Neural-network predictions for real and hypothetical materials (not first-principles results)

Ga4TeSe5 [Pmn21], (121) surface by ML-r2SCAN+rVV10 => ionization potential 5.86 eV
ordered PbTe0.5Se0.5 [I4_1/amd], (112)-oriented surface by ML-r2SCAN+rVV10 => ionization potential 4.72 eV
MgGeAsP [Cc], (010) surface by ML-r2SCAN+rVV10 => ionization potential 5.54 eV
Ca3Fe3NbSi2O14 [P321], (10-10)-oriented surface by ML-DFT-r2SCAN => ionization potential 6.45 eV